Values estimated by a neural network for materials that may not exist (not calculations):

[ML-r2SCAN+rVV10 and r2SCAN] trigonal Bi2SnTl2Te6 (space group P-3): polaronic electron mass = 0.241 m_e
[ML-r2SCAN meta-GGA] tetragonal SrO2 (strontium dioxide) (space group I4/mmm): polaronic electron mass = 1.57 m_e
[ML-r2SCAN+rVV10 and r2SCAN] orthorhombic Sr3P4 (space group Fdd2): polaronic electron mass = 0.68 m_e
[ML-r2SCAN+rVV10 and r2SCAN] Y5GaS9 (space group P-1): polaronic electron mass = 1.23 m_e
[ML-r2SCAN meta-GGA] rhombohedral IrMnSr3O6 (space group R-3c): polaronic electron mass = 4.6 m_e
[ML-r2SCAN+rVV10 and r2SCAN] Tb2NBr3 (space group C2/m): polaronic electron mass = 2.27 m_e
[ML-r2SCAN meta-GGA] Lu2Sn2O7 (space group Fd-3m): polaronic electron mass = 0.48 m_e
[ML-r2SCAN meta-GGA] monoclinic Al4Sc2Ba6S15 (space group C2): polaronic electron mass = 3.05 m_e
[ML-r2SCAN meta-GGA] orthorhombic Ca2Ta2O7 (calcium pyrotantalate) (space group Imma): polaronic electron mass = 1.57 m_e
[ML-r2SCAN+rVV10 and r2SCAN] trigonal ordered MgSe0.5S0.5 (space group P3m1): polaronic electron mass = 0.277 m_e
[ML-r2SCAN meta-GGA] monoclinic K3GaF6 (tripotassium hexafluorogallate) (space group P21/c): polaronic electron mass = 2.23 m_e
[ML-r2SCAN meta-GGA] monoclinic TiSrSi2O7 (space group C2): polaronic electron mass = 14.0 m_e